These calculated values have been blurred a little, so none is exact

Crystal, Symmetry, System, Method, Remark, Result
monoclinic HfO2, P21/c, F on O's site next to N on O's site, approximate HSE06, -, "complex binding energy (neutral defects, positive = bound) 4.64 eV"
alpha-quartz SiO2, P3221, Mg on Si's site next to interstitial Cu, approximate HSE06, Mg_Si–Cu_i can rearrange into a lower defect; the host may rearrange around Mg_Si(0), "complex binding energy ((Mg_Si–Cu_i)^{2+} formed from Mg_Si^{0} + Cu_i^{2+}, positive = bound) 1.87 eV"
beta-Ga2O3, No. 12, nearest-neighbor S_O–Ge_Ga pair, approximate HSE06, -, "complex binding energy ((Ge_Ga–S_O)^{3+} formed from Ge_Ga^{+} + S_O^{2+}, positive = bound) -0.86 eV"